CaxPb1−xHfO3 (x = 0.5)/Ba0.5Ca0.5Zr0.25Hf0.75O3 interface, strained to KNb0.5Sb0.5O3 (001) by an ML model of a dielectric-dependent hybrid with spin–orbit coupling (remark: this method failed a lab check) → CBO (Ba0.5Ca0.5Zr0.25Hf0.75O3 − Ca0.5Pb0.5HfO3) -0.05 eV